Estimated by a model fitted to DFT

Compound; Theory; Remark; Work of separation (WoS) [J m-2]
kagome CoSn (0001)/rhombohedral YOF (0001) stack; ML-predicted r2SCAN+rVV10; this method failed a lab check: work of separation; 0.41
P63/mmc Tm(10-11) on Cmcm YGe(001); ML-predicted r2SCAN+rVV10; -; 2.13
ferroelectric orthorhombic HfO2 (110)/rhombohedral BaGeF6 (01-12) stack; ML-predicted r2SCAN+rVV10; -; 1.71
R-3m PtCoO2(01-12) on Pm-3m ScAl3(100); ML-predicted r2SCAN+rVV10; -; 3.16
L12 NbIr3 (100)/orthorhombic LiC (101) stack; ML-predicted r2SCAN+rVV10; this method failed a lab check: work of separation; 2.29
P63/mmc Ta4AlC3(0001) on I4/mcm Ni2B(110); ML-predicted r2SCAN+rVV10; -; 5.03
hexagonal WC (10-10)/L12 ScRh3 (100) stack; ML-predicted r2SCAN+rVV10; -; 5.01
hexagonal Ti2GaC (0001)/c-BN (111)A stack; ML-predicted r2SCAN+rVV10; this method failed a lab check: work of separation; 4.6
I-42d CaGeN2(110) on I4/mmm KAgO(110); ML-predicted r2SCAN+rVV10; -; 0.71
bcc V (100)/tetragonal BaS3 (100) stack; ML-predicted r2SCAN+rVV10; this method failed a lab check: work of separation; 4.26
tetragonal CoPt (100)/trigonal MgCl2 (0001) stack; ML-predicted r2SCAN+rVV10; this method failed a lab check: work of separation; 0.4
orthorhombic Ti3B4 (001)/monoclinic ScTaO4 (010) stack; ML-predicted r2SCAN+rVV10; this method failed a lab check: work of separation; 1.72